Estimates for ideal, clean interfaces

Compound, Functional, Work of separation [J/m²]
ferroelectric orthorhombic HfO2(110) deposited on Dy2O3(110), surrogate r2SCAN+rVV10, 3.3
SrHg(111) deposited on Ta(100), surrogate r2SCAN+rVV10, 2.1